Approximate values from a learned model for known or invented materials (not simulated directly):

According to ML-r²SCAN+rVV10, TiN(001) in contact with NiGe(210) (MnP type) (remark: this method failed a lab check) has an ideal work of separation (W_sep) of 1.5 J/m2.
According to ML-r2SCAN, CoCsC4O4 (space group C2/c) has a hole mass of 24 mₑ.
According to ML-r²SCAN with HSE06's shift, non-crystalline Si0.85B0.15OxNy (N/(N+O) = 0.07) (remark: a learned potential made the glass; this method failed a lab check) has an estimated Tauc gap energy E_T of 6.9 eV.
At the ML-r²SCAN with HSE06 band edges level, interstitial O in SrMg4O5 (space group Pmmn) (remark: further charges may be stable) shows a trap level E_t − E_v (+1/0) of 0.5 eV.
According to ML-r²SCAN+rVV10 with HSE06 band edges, a Cmcm Zr3AlN(021) contact to P2_1/c Ag2SiS3(001) (remark: this method failed a lab check) has a Schottky barrier Φ_n of 0.7 eV.
According to ML-r2SCAN, the (01-12) facet of Cd9Sc2U (space group R-3m) has a γ_surf of 0.9 J/m2.
According to ML-r2SCAN, Zn2PbCs2Te4 (space group C2/m) has a static dielectric constant of 18.
At the ML-r²SCAN+rVV10 with HSE06 band edges level, P6_3mc MgTe(10-10) with a Fd-3m Co3O4(110) overlayer shows a barrier height for holes going from Co3O4 to MgTe of -1.1 eV.
At the ML-r²SCAN+rVV10 with HSE06 band edges level, a P4_2/mnm RuO2(110) contact to Pmc2_1 AlGaN2(100) [wurtzite (11-20)] (remark: this method failed a lab check) shows a Schottky barrier Φ_n of 2.8 eV.
At the ML-r2SCAN level, Al2Ba3N4 (space group Pnna) shows a high-frequency dielectric constant of 5.9.
According to ML-HSE06, the (102) facet of AlCdSbSe (space group I2_12_12_1) (from the bulk band edges) has an IP of 5.5 eV.
At the ML-r2SCAN level, BiSbAsTe3SI (space group Pm) (remark: without LO-TO splitting) shows a maximum zone-center phonon frequency (no LO-TO splitting) of 273 1/cm.